Approximate values from a learned model for real and hypothetical materials

GaS monolayer contacted by TaN(110)
functional: ML-r²SCAN+rVV10
ideal work of separation (unrelaxed): 2.82 J m⁻²

α-In$_{2}$Se$_{3}$ monolayer (tetrahedral In down) contacted by In(101)
functional: ML-r²SCAN+rVV10
ideal work of separation (unrelaxed): 0.32 J m⁻²

BiOCl monolayer contacted by V(110)
functional: ML-r²SCAN+rVV10
ideal work of separation (unrelaxed): 2.56 J m⁻²

BiOI monolayer contacted by Pt$_{3}$Sn(111)
functional: ML-r²SCAN+rVV10
ideal work of separation (unrelaxed): 0.38 J m⁻²